Estimated by a model fitted to DFT

ZrIr$_{3}$(110) [Pm-3m] deposited on SiC$_{2}$N$_{4}$(100) [Pn-3m] by ML-estimated r2SCAN+rVV10 (remark: this method failed a lab check: work of separation) -> work of separation per unit area 1.27 J/m2
Ag(001)–CrB-structured TaB(111) interface by ML-estimated r2SCAN+rVV10 (remark: this method has passed no lab check, and failed one on pairs that react) -> interface separation energy 2.71 J/m2
ZrO$_{2}$(101) [P4$_{2}$/nmc] deposited on HgCdTe$_{2}$(100) [P-4m2] [zincblende (110)] by ML-estimated r2SCAN+rVV10 -> work of separation per unit area 0.47 J/m2
Li(110) [Im-3m] deposited on Zr$_{3}$GeO$_{8}$(001) [I-42m] by ML-estimated r2SCAN+rVV10 (remark: this method failed a lab check: work of separation) -> work of separation per unit area 1.69 J/m2